Provenance: each value below was estimated by a machine-learned model emulating the named method, and none was calculated or measured. Some random noise has been added.

What does surrogate HSE06 give for the neutral complex binding energy of a vacancy on the In sublattice with Mo occupying one Ga site as its nearest neighbour in InGaAs2 (P-4m2)? about 0.6 eV.
The surrogate HSE06 complex binding energy (sum of the two neutral formation energies minus that of the neutral pair) for an interstitial Co atom paired with Ge at a site normally held by B at nearest-neighbour distance in BN (P63/mmc) is 2.1 eV.
Surrogate HSE06 | a pair of adjacent defects in La2O3 (P-3m1) comprising interstitial B and a single C interstitial (remark: all defects neutral) | pairwise binding energy | 4.97 eV
This section concerns the nearest-neighbour pair of P on the As sublattice and the As vacancy in AlAs (F-43m), whose association energy (energy released on pairing, with all species neutral) in surrogate HSE06 is 0.71 eV.
Checked the surrogate HSE06 neutral complex binding energy for Au on the Zr sublattice and a vacancy on the Zr sublattice in adjacent positions in the Hf0.5Zr0.5O2 in hafnia's polar orthorhombic form, with Hf and Zr in alternate (001) planes lattice and got about 0.87 eV.
Our surrogate HSE06 estimate of the association energy (energy released on pairing, with all species neutral) for diamond containing Sc at an interstitial site and substitutional Be as nearest neighbours is 9.32 eV.
We consider the Co interstitial and an extra N atom between lattice sites on neighbouring sites in wurtzite GaN, for which the surrogate HSE06 neutral-state binding energy is 3.4 eV.
We consider one Re atom in place of a host Te atom as a nearest neighbour of a single Ta atom replacing Te in monolayer MoTe2 (remark: all defects neutral), for which the surrogate HSE06 defect-pair binding energy is 1.2 eV.
If surrogate HSE06 is used for 4H-SiC containing an extra Li atom between lattice sites and a single O atom replacing C as nearest neighbours, the resulting pair binding strength (energy by which the neutral pair lies below its separate neutral constituents) is about 1.0 eV.
For Cl at an interstitial site and Se substituting for O in adjacent positions in the Ga2O3 lattice (remark: all defects neutral), the defect-pair binding energy expected from surrogate HSE06 is -0.6 eV.
In the surrogate HSE06 description of the nearest-neighbour configuration of Na at an interstitial site and B at an interstitial site in wurtzite GaN (remark: all defects neutral), the binding energy is 1.1 eV.
The surrogate HSE06 number for the neutral complex binding energy of a complex of Be substituting for Zn and an interstitial Ti atom at nearest-neighbour separation in ZnTe (F-43m) is 0.7 eV.
In the case of a single Te vacancy directly beside Hf at an interstitial site in zinc-blende ZnTe, the binding energy (drop in energy from two distant neutral defects to one neutral pair) from surrogate HSE06 is 1.7 eV.
For La on the Si sublattice and a vacant C site on neighbouring sites in SiC (F-43m), surrogate HSE06 gives the pairing energy (isolated neutral defects minus neutral pair, positive if bound) as 4.6 eV.
As for the Hf-on-W substitution directly beside a single Se vacancy in WSe2 (P63/mmc), the association energy (energy released on pairing, with all species neutral) with surrogate HSE06 comes out at 0.3 eV.
